Estimates, from a fitted model

Columns: ML-estimated band-gap energy [eV]; ML-estimated enthalpy of formation ΔH_f [eV per atom]
BeIn2Bi3Te7I3, 0.83 -0.37
Ba6S5Se, 3.51 -2.4
Ga0.44In1.56Se3, 1.98 -0.69
RbLa0.9Tm0.1S2, 3.74 -2.1
RbCd(NdO2)3, 4.09 -3.0
FeTi2(AsO5)2, 2.06 -2.2
HfRb2PbS4, 1.99 -1.4
Li2Cd3Br8, 4.21 -1.3
CuAl12(H5S12)2, 2.92 -0.9
Ni3Nb2Se8, 0.69 -0.65
Cu4.5Cd1.5Ge6O24H12, 3.40 -1.4
NaNd3SiTe7, 1.31 -1.3
Ag3PSe4, 1.60 -0.17
VSiTe3, 0.39 -0.39
Na6In6Si3HgSe19, 2.45 -0.8
Na6In6Ge3P4Se24, 2.29 -0.62
Ag3Sb0.18As0.82S3, 2.03 -0.17
NaYb(NbS3)2, 0.80 -1.5
Cd4Ge2Cl3, 1.93 -0.65
Eu0.4Mn0.6ErCuS3, 1.81 -1.6
Cs2MgSi3Se8 (#19), 2.92 -1.0
CuGaS0.25Se1.75, 1.73 -0.59
Cs6CaBiIO5, 3.02 -1.8
Rb6Ce10Ti3S25, 1.73 -2.1
Cs2ErF5, 9.46 -3.7
KAlTeO6, 3.91 -2.0
NdTlIn5AgTe10, 0.66 -0.55
Sr0.05Ba1.95TaPrO6 (#14), 4.28 -3.4
CeOBr, 3.09 -3.3
NaLaSe2O8, 4.98 -1.8
Mg2Cr2S5, 1.59 -1.2
O0.4N0.6, 3.66 0.28